Rough figures, taken from calculations and perturbed at random.

[approximate HSE06] The migration barrier (along [0 0 1]) for Sn_i diffusion in Al2O3 (C2/m, θ-phase, q=+4) (remark: r2SCAN's barrier changed by +0.51 eV from the smaller supercell to the larger, so it may not be converged in the cell's size; In r2SCAN a form with the displaced host atom further from the guest, or the host further rearranged, lies up to 0.4 eV below the lowest compact form; The r2SCAN search in 100 sites also met a path whose top is at only about 1.6 eV) is 2.41 eV.
The short answer is that the approximate HSE06 migration barrier (in all three dimensions) for Mo_i diffusion in BAs (F-43m, zinc-blende, q=+1, unpaired electrons: 1) (remark: If the spin changes on the way, to 3 unpaired electrons, the barrier in r2SCAN could be as low as 3.10 eV; If the spin changes on the way, to 3 unpaired electrons, the barrier in HSE06 could be as low as 3.05 eV) is about 3.0 eV.
System: migration of the Ti_Ga–Vac_Ga pair in GaSb (F-43m, zinc-blende, q=-2); functional: approximate r2SCAN; migration barrier (in all three dimensions): 1.67 eV.
The approximate r2SCAN functional places the migration barrier (in all three dimensions) for migration of the B_Y–Vac_Y pair in Y2O3 (Ia-3, bixbyite, q=-3) at about 2.65 eV.
Going by approximate HSE06, the migration barrier (in all three dimensions) for migration of the Fe_Y–Vac_Y pair in Y2O3 (Ia-3, bixbyite, q=-3, unpaired electrons: 5) should be 1.79 eV.
System: Ti migration by the interstitial mechanism in Sc2O3 (Ia-3, bixbyite, charge +4) (remark: r2SCAN's barrier changed by -0.44 eV from the smaller supercell to the larger, so it may not be converged in the cell's size; In r2SCAN a form with the displaced host atom further from the guest, or the host further rearranged, lies up to 0.1 eV below the lowest compact form); functional: approximate HSE06; migration barrier (in all three dimensions): about 1.7 eV.
This section concerns Li_i diffusion in GaN (P6_3mc, wurtzite, q=+1), whose migration barrier (along [0 0 1]) in approximate HSE06 is 1.0 eV.
Method: approximate r2SCAN; property: migration barrier (in all three dimensions); structure: migration of the Li_Zn–Vac_Zn pair in ZnS (F-43m, zinc-blende, q=-3) (remark: The guest and the vacancy have formal charges of one sign, so they may repel, and be kept together only by the definition); value: about 0.74 eV.
The entry for N_i diffusion in ZnS (F-43m, zinc-blende, q=+1, unpaired electrons: 2) (remark: If the spin changes on the way, to 0 unpaired electrons, the barrier in r2SCAN could be as low as 1.32 eV; If the spin changes on the way, to 0 unpaired electrons, the barrier in HSE06 could be as low as 1.35 eV; In r2SCAN, in the smaller cell, this record's own spin lies at only 1.59 eV at the highest saddle of the path with 0 unpaired electrons) records the approximate HSE06 migration barrier (in all three dimensions) as 1.9 eV.
Approximate r2SCAN migration barrier (in all three dimensions) for migration of the Na_Zn–Vac_Zn pair in ZnTe (F-43m, zinc-blende, q=-3) (remark: The guest and the vacancy have formal charges of one sign, so they may repel, and be kept together only by the definition; In r2SCAN a form with the empty site further from the guest, or the host further rearranged, lies up to 0.2 eV below the lowest compact form): 1.37 eV.
The approximate HSE06 data give the migration barrier (in all three dimensions) for P_i diffusion in SiGe (F-43m, ordered zinc-blende, q=+1) as about 0.16 eV.
With approximate HSE06, the migration barrier (in all three dimensions) for Pd_i diffusion in AlLaO3 (R-3c, rhombohedral, q=0) is 0.90 eV.
The approximate r2SCAN result for the migration barrier (within the (0 0 1) plane) of Ru_i diffusion in MoS2 (P6_3/mmc, bulk 2H, q=0) (remark: At the highest saddle the closed shell isn't the lowest electronic state; If the spin changes on the way, to 2 unpaired electrons, the barrier in r2SCAN could be as low as 0.87 eV; If the spin changes on the way, to 2 unpaired electrons, the barrier in HSE06 could be as low as 0.78 eV) is about 0.93 eV.
The approximate r2SCAN number for the migration barrier (in all three dimensions) of Ti migration by the interstitial mechanism in InP (F-43m, zinc-blende, charge +2, unpaired electrons: 2) is 0.9 eV.
Density functional theory with approximate r2SCAN puts the migration barrier (in all three dimensions) for Li_i diffusion in GaP (F-43m, zinc-blende, q=+1) at about 1.18 eV.
